Al₈Sc₃Y (R3m) by ML-r2SCAN (remark: probably metallic, and in good metals electrons carry most of the heat) => κph,min 1.37 W/mK